Machine-learning estimates, not calculations

{"formula": "Ir (100) (Fm-3m)/NbAs (103) (I4_1md)", "xc": "surrogate r2SCAN+rVV10", "work of separation [J/m²]": 3.87}
{"formula": "LaZn (110) (Pm-3m)/TiAl (110) (P4/mmm)", "xc": "surrogate r2SCAN+rVV10", "work of separation [J/m²]": 2.28}
{"formula": "Zr (10-11) (P6_3/mmc)/Sr2Sn (001) (Pnma)", "xc": "surrogate r2SCAN+rVV10", "remark": "this method failed a lab check: work of separation", "work of separation [J/m²]": 1.59}
{"formula": "Ni2Si (101) (Pnma)/PdAs2 (111) (Pa-3)", "xc": "surrogate r2SCAN+rVV10", "work of separation [J/m²]": 2.63}
{"formula": "Be (0001) (P6_3/mmc)/LaGaO3 (100) (Pnma)", "xc": "surrogate r2SCAN+rVV10", "remark": "this method failed a lab check: work of separation", "work of separation [J/m²]": 1.44}
{"formula": "Ba2ZrO4 (001) (I4/mmm)/C (111) (Fd-3m)", "xc": "surrogate r2SCAN+rVV10", "work of separation [J/m²]": 0.1}
{"formula": "CdCl2 (0001) (R-3m)/MnF2 (110) (P4_2/mnm)", "xc": "surrogate r2SCAN+rVV10", "work of separation [J/m²]": 0.23}
{"formula": "RuO2 (100) (P4_2/mnm)/Mo (110) (Im-3m)", "xc": "surrogate r2SCAN+rVV10", "work of separation [J/m²]": 4.8}